Provenance: each value below was estimated by a machine-learned model emulating the named method, and none was calculated or measured. Some random noise has been added.

In this work, the solute segregation energy (energy with the dopant at its preferred interface site less that with it in the semiconductor) for an extra Cr atom between lattice sites at the interface between LaGe (relaxed from COD 7222537) and SiGe(001) (remark: an idealized interface) at the ML-predicted r2SCAN level is -1.8 eV.
The ML-predicted HSE06 result for the neutral complex binding energy of interstitial O paired with one Co atom in place of a host B atom at nearest-neighbour distance in cubic BN is 2.03 eV.
Our ML-predicted r2SCAN estimate of the segregation energy per dopant atom for an interface between TaSn2 and Si(001) containing an interstitial C atom (remark: an idealized interface) is -3.5 eV.
For In substituting for Si at the boundary between Si(111) and a film of VIr (remark: an idealized interface), the segregation energy per atom (most stable interface position minus a position inside the semiconductor) at the ML-predicted r2SCAN level of theory is -0.8 eV.
